Read every value below as a machine-learned estimate of what the stated method would give, not as a calculation or measurement. Some random noise has been added.

The short answer is that the ML-predicted r2SCAN energy of segregation (dopant at the optimal interface site minus dopant in the semiconductor) for Te at a site normally held by Si in the interfacial region of TiSe/Si(001) (remark: an idealized interface) is -3.1 eV.
For the nearest-neighbour configuration of As on the Sb sublattice and interstitial Pt in zinc-blende GaSb, we find the ML-predicted HSE06 pair dissociation energy (energy needed to split the neutral pair into isolated neutral defects) to be 0.3 eV.
Our ML-predicted HSE06 estimate of the binding energy (separated minus paired, all defects neutral) for substitutional Fe on the Sn site in the first coordination shell of Mn at an interstitial site in SnO2 (P42/mnm) is 3.8 eV.
Here the defect-pair binding energy (all species neutral, positive for attraction) for BAs with an interstitial Mo atom sitting right next to Ag at an interstitial site is given by ML-predicted HSE06 as 0.82 eV.
With the ML-predicted r2SCAN functional, the relaxed film-substrate work of separation for a film of Co(0001) on SrO-ended SrTiO3(001) (cubic perovskite structure) with B impurities at 6.6e14 cm⁻² at the interface (remark: not checked against measurements) works out to 2.66 J/m².
According to ML-predicted r2SCAN, the segregation energy (best interface site versus semiconductor bulk, negative values favour pile-up) for Al (fcc) on SiGe(001) with the Co_i defect at the interface (remark: an idealized interface) equals -2.11 eV.
Turning to the Co(0001)/La2SiO5(100) (X1 oxyorthosilicate structure) stack with H at a dose of 4.8e14 cm^-2 between the layers (remark: this method failed a lab check: a work of adhesion's change between two substrates), the ML-predicted r2SCAN+rVV10 relaxed work of separation (cost per unit area of detaching the film, with the impurity on the more favourable face) amounts to 0.9 J/m².
